Machine-learning estimates, not calculations

Formula; Functional; Work of separation (WoS) [J/m^2]
tetragonal FePd(101) deposited on fcc Ag(110); ML-predicted r2SCAN+rVV10; 2.46